- CaBaTeO5 (space group Pnma): ML-HSE06 predicted electronic band gap 4.21 eV
- magnesium nickel oxide MgNi2O4 (space group C2/m): ML-HSE06 predicted electronic band gap 1.59 eV
- a-Nb0.9Dy0.1O1.75N0.44–Si interface: ML-r²SCAN with hybrid band edges (remark: a learned potential made the glass; this method failed a lab check; 4f levels left out) conduction band offset (CBO, Nb0.9Dy0.1O1.75N0.44 relative to Si) -0.05 eV
- Cu2GeS3 (space group Cc), Ga on Ge's site: ML-DD-RSH-CAM (remark: further charges may be stable) (1−/0) charge transition level above the VBM 0.24 eV
- film of Fm-3m CaTe(100) on Pnma NdGaO3(100): ML-r²SCAN+rVV10 with HSE06 band edges (remark: 4f levels left out) VBM of CaTe relative to NdGaO3 3.33 eV
- Im-3m Nb(110) on a P-6m2 WC(10-10) substrate, fit 3: ML-r²SCAN+rVV10 (remark: this method failed a lab check) separation work 5.89 J/m²
- Lu16Bi15AuO48 (space group R3): ML-r2SCAN G-modulus 40.1 GPa
- AlCs3Te4As2 (space group P-1): ML-r²SCAN+rVV10 average electron effective mass 1.17 m_e
- a-La0.5Ti0.5O1.27N0.32–GaN interface: ML-r²SCAN with hybrid band edges (remark: a learned potential made the glass; this method failed a lab check) conduction band offset (CBO, La0.5Ti0.5O1.27N0.32 relative to GaN) 1.04 eV
- calcium boride CaB4 (space group Pnma), (100)-oriented surface: an ML model of the study of adsorption in HSE06+D4 (starting from r²SCAN's structures) HSE06-D4 adsorption energy of NH3 -1.26 eV
- barium strontium zinc silicide Ba2Sr2Zn3Si5 (space group P6_3/mmc): ML-r2SCAN ρ(300 K) 61 μΩ cm
- amorphous Sn45Sb30Al25 oxide: ML-r2SCAN (remark: a learned potential made the glass) static dielectric constant 13.1
- Hf2ON2 (space group I4/mmm), O vacancy: ML-HSE06 (remark: further charges may be stable) (0/1+) charge transition level above the VBM 1.58 eV
- a-Ge–Sb–Te–S (44 at.% Ge, 26 at.% Sb, 15 at.% Te and 15 at.% S): ML-r²SCAN+rVV10 (remark: a learned potential made the glass) elastic modulus (E) 38.0 GPa
- AuLa3GeS7 (space group P6_3), Au_i diffusion, ion charge: 1, path: the easiest: ML-HSE06 on a learned potential's paths diffusion energy barrier 0.32 eV
- Au dissolved in Cu at 550 K: ML-r2SCAN ΔG_seg (bulk → GB) -0.33 eV
- CaBaPF (space group R3m): ML-r2SCAN average electron effective mass 0.56 m_e
- intermetallic Rh7Ir2 (space group P-3m1), (0001)-oriented surface: ML-r2SCAN surface formation energy 2.31 J/m²
- a-Zr–Ga–Te–Se (27 at.% Zr, 22 at.% Ga, 40 at.% Te and 11 at.% Se): ML-r²SCAN with HSE06's shift (remark: a learned potential made the glass; this method failed a lab check) predicted Tauc optical gap 1.38 eV
- a-Ta–Si–Se (12 at.% Ta, 28 at.% Si and 60 at.% Se): ML-r2SCAN (remark: a learned potential made the glass) static dielectric constant 7.8
- zinc beryllium sulfide Zn4BeS5 (space group I-4m2), at 300 K: ML-r2SCAN isotopically pure κph 20.4 W/(m K)
- ScCoO3 (space group Pnma), Co on Sc's site: ML-r²SCAN with HSE06 band edges (remark: further charges may be stable) (1−/0) charge transition level above the VBM 2.05 eV
- Cd4Te3I2 (space group I-4m2), (101) surface, from the bulk band edges: ML-r2SCAN ionization potential 5.90 eV
- CoSn2/6H-SiC(0001) interface: ML-r2SCAN interfacial energy 1.37 J/m²